Properties predicted by machine learning (not calculations):

ML-r2SCAN+rVV10 with HSE06 band edges run on I4/mmm RbAgO(110) grown on P-4m2 Si₃Ge(110) [diamond structure (100)] finished: valence offset (film less substrate) = -2.0 eV
ML-r2SCAN+rVV10 run on R3m InGaZnO4(11-20) on P-3m1 CaMg2Sb2(0001) (remark: this method failed a lab check) finished: work of separation = 1.5 J/m²
ML-DFT (r2SCAN) run on amorphous Fe76Co11In8Ni5 (remark: a learned potential made the glass; the modulus is about 15% above a fully relaxed glass's) finished: Young's modulus = 131 GPa
ML-DFT (r2SCAN) run on NaLi₂Se₂ (P-3m1) finished: energy of formation = -1.2 eV/atom
ML-r2SCAN+U run on Ba₂Mg₂ClF₇(0 0 1) (P2₁/m), from the bulk band edges finished: ionization energy = 7.3 eV
ML-DFT (r2SCAN) run on YZrCu₂Sc₂ (P-6m2) finished: plasma frequency = 2.5 eV
ML-r2SCAN+rVV10 run on Ti-terminated PbTiO₃(100) covered by Ru(0001) (remark: this method failed a lab check) finished: work of separation = 2.0 J/m²
ML-r2SCAN+rVV10 with HSE06 band edges run on Cmcm BaPd(010) deposited on Fd-3m Si(111) (remark: this method failed a lab check) finished: electron barrier = 0.6 eV
ML-hybrid DFT (HSE06) run on Ba3Ti2Sn6Rh12 (Ima2) finished: estimated band gap = 0.0 eV
ML-r2SCAN+rVV10 with HSE06 band edges run on Pd(111)/MoSe₂ monolayer (remark: this method failed a lab check) finished: electron barrier = 1.0 eV
ML-r2SCAN+rVV10 run on Sc-terminated ScB₂(0001) covered by Os(0001) (remark: this method failed a lab check) finished: work of separation = 4.8 J/m²
ML-r2SCAN+rVV10 run on Rb3Np2OBr10 (I4/mmm) finished: energy of formation = -1.9 eV/atom
ML-DFT (r2SCAN) run on RaReH6 (R-3m) finished: hole mass = 6 m_e
ML-HSE06 + spin-orbit coupling run on interface of InAlSb (6.25% In) with In₀.₁₈₇₅Al₀.₈₁₂₅As₀.₂₅Sb₀.₇₅ on a (001) GaSb substrate (remark: this method failed a lab check) finished: electron barrier from the first layer into the second = 0.0 eV
ML-DFT (r2SCAN) run on Pd₄InSi (Pmc2₁) finished: estimated band gap = 0.0 eV
ML-r2SCANh run on Sc₂Al₃In₈Co₃O₂₄ (Amm2) finished: electronic permittivity = 4.2